Neural-network predictions for materials that may not exist (not simulated directly).

ML-r²SCAN predicts that MoPdN2 (P63/mmc) has a B of 266 GPa.
ML-r²SCAN predicts that Ba3La10In2Rh4Au2 (Pm) has a density of states at the Fermi level of 0.81 per eV per atom.
ML-r2SCAN shifted to the HSE06 gap + SOC predicts that Na2SrPbCl6 (R3) has a refractive index at 589 nm for light polarized along c of 1.79.
ML-r2SCAN+rVV10 shifted to the HSE06 gap predicts that CsRbMgBr2Cl2 (P1) has a birefringence Δn at long wavelengths of 0.0184.